Surrogate-model predictions for materials that may not exist (not first-principles results):

La₂RhAuC (space group P4/mmm) | ML-DFT (r2SCAN) | position of the lowest plasmon resonance: 11 eV
LaRuRhMn₂ (space group P31m) | ML-DFT (r2SCAN) | position of the lowest plasmon resonance: 10 eV
Hf₃ZnBi₂ (space group P6₃/mmc) | ML-DFT (r2SCAN) | position of the lowest plasmon resonance: 16 eV
Sr₂Ni₄InAs₃ (space group Cmcm) | ML-DFT (r2SCAN) | position of the lowest plasmon resonance: 14 eV
Ta₈AsS (space group C2/m) | ML-DFT (r2SCAN) | position of the lowest plasmon resonance: 22 eV
InGe₂Al₂ (space group P4/mbm) | ML-DFT (r2SCAN) | position of the lowest plasmon resonance: 15 eV
Y₆Sn₂SbTe₃ (space group C2/m) | ML-r2SCAN+rVV10 | position of the lowest plasmon resonance: 11 eV
Pt₃InAl₂ (space group Fdd2) | ML-DFT (r2SCAN) | position of the lowest plasmon resonance: 17 eV
Ni₄Rh₂PtIn (space group R3̄m) | ML-DFT (r2SCAN) | position of the lowest plasmon resonance: 16 eV
Gd₂Cu₃Au (space group P4mm) | ML-DFT (r2SCAN) | position of the lowest plasmon resonance: 12 eV
Cu₂Au₂Ge (space group C2/m) | ML-DFT (r2SCAN) | position of the lowest plasmon resonance: 13 eV
Sr₂Co₄GaP₃ (space group P4mm) | ML-DFT (r2SCAN) | position of the lowest plasmon resonance: 16 eV